Ag₆Al₆BeO₁₃ (space group P1̄, no. 2) by ML-HSE06 → predicted band gap 2.64 eV
Ca₂O₇Ta₂ (space group Cmc2₁, no. 36) by ML-HSE06 → predicted band gap 4.83 eV
O₇SmSnSrV (space group C2, no. 5) by ML-HSE06 (remark: 4f levels left out) → predicted band gap 3.75 eV
Be₅N₁₈Ti₈W₇ (space group P3m1, no. 156) by ML-HSE06 → predicted band gap 0.06 eV